Surrogate-model predictions

Im-3m Cr(100) on Cmcm Sr2Ta2O7(010); ML-r2SCAN+rVV10 (remark: this method failed a lab check: work of separation); ideal work of separation: 1.2 J m⁻²
Nb (100) on top of BaNiO3 (11-20); ML-r2SCAN+rVV10 (remark: this method failed a lab check: work of separation); ideal work of separation: 4.9 J m⁻²
Nd (0001) on top of TbTe (100); ML-r2SCAN+rVV10; ideal work of separation: 1.4 J m⁻²
film of Y (0001) on tungsten carbide-structured MoC (10−10); ML-r2SCAN+rVV10 (remark: this method has passed no lab check, and failed one on pairs that react); ideal work of separation: 4.2 J m⁻²
film of Ir (111) on scheelite-structured CaMoO4 (001); ML-r2SCAN+rVV10 (remark: this method failed a lab check: a work of adhesion's change between two substrates); ideal work of separation: 0.9 J m⁻²
ScGe (010) on top of Cd (10-10); ML-r2SCAN+rVV10; ideal work of separation: 1.4 J m⁻²
BAsO4 (100) on top of SrTe (100); ML-r2SCAN+rVV10; ideal work of separation: 0.4 J m⁻²
VTc (111) on top of HfSe2 (0001); ML-r2SCAN+rVV10 (remark: this method failed a lab check: work of separation); ideal work of separation: 1.5 J m⁻²